crystal  symmetry  case  method  remark  result
monoclinic Cs3AlGa3Hg3Te10  C2/c  -  ML-DFT-HSE06  -  estimated band-gap energy 1.26 eV
Pt (111) on BaAgP (10-10)  -  -  ML-r2SCAN+rVV10 with HSE06 band edges  this method failed a lab check  electron Schottky barrier 0.81 eV
face-centered cubic Zn  -  Pd in dilute solid solution  ML-DFT-r2SCAN  -  E_sol relative to the pure solute element -0.98 eV
cubic PbCu6O8  Fm-3m  (111) surface, from the bulk band edges  ML-DFT-HSE06  -  ionisation energy 6.13 eV
cubic Cu3NbSe4  P-43m  I_Se defect  ML-DFT-HSE06  further charges may be stable  acceptor ionization energy (1-/0) 2.15 eV
tetragonal ZnSi2O4  I4_1/a  neutral V_O defect, under oxygen-rich conditions  ML-r2SCAN+U  -  formation enthalpy 5.64 eV
PdBi2/1L-ZrNCl junction  -  -  ML-r2SCAN+rVV10  -  unrelaxed work of separation W_sep 0.29 J m⁻²
hexagonal LiBaAs  P-6m2  C_As defect  ML-DFT-HSE06  further charges may be stable  acceptor ionization energy (1-/0) 0.93 eV
interface of Ge with Al0.9375Ga0.0625As0.8125Sb0.1875, coherently strained to (001)-oriented In0.8125Al0.1875P  -  -  ML-HSE06 + spin-orbit coupling  this method failed a lab check  CBO (Al0.9375Ga0.0625As0.8125Sb0.1875 − Ge) 0.33 eV
LaSc0.75In0.25O3/LaIn0.25Lu0.75O3 on KTa0.25Nb0.75O3(001)  -  -  an ML model of a dielectric-dependent hybrid + spin-orbit coupling  this method failed a lab check  VBO (LaSc0.75In0.25O3 − LaIn0.25Lu0.75O3) -0.39 eV
YN (100)/CaMg2As2 (0001) heterointerface, lattice match 2  -  -  ML-r2SCAN+rVV10 with HSE06 band edges  -  VBO (YN − CaMg2As2) -0.71 eV
triclinic La2SeSNF5  P-1  -  ML-DFT-r2SCAN  -  low-frequency dielectric constant 11.1